Estimates, from a fitted model

Columns: ML-estimated specific resistance [μΩ-cm]; ML-estimated point of fusion [K]
GdAl3B: 47.0 1626
ErOs4Sb12: 228 1518
Er3Pt10B3Pd4: 29.6 1745
Tb3B10Co29Cu4: 69 1562
TiNb6Sn6: 145 1766
Y3Au: 143 1426
YCu9Ge2: 27.2 1268
SiRh3 (Fm-3m): 65 1767
OsC2: 41.5 2260
Ta11Ge8: 138 2238
Hf2V3Si3: 66 2365
Zr0.95Nb0.05C0.96: 56 3598
Cd2Ir2O7: 546 1471
CeCdAg2: 53 1105
PrCoSi2: 44.1 1735
Ca0.3Sb12Pt1.2Rh2.8 (Im-3): 174 1198
LiBi2: 28.8 685
TbSiNi: 87 1725
YCoPO: 138 1846
Mn0.8814Ba0.2486Sb: 170 1288
MgMn2Ge2: 137 1252
Zr3Si2Ge: 43.4 2412
La7Ge3: 264 1523
Al0.03TiGe1.97: 29.4 1419